ML-r²SCAN+U predicts that Ta2SiO4 (space group Fd-3m) has a zero-point energy of 72.9 meV atom⁻¹.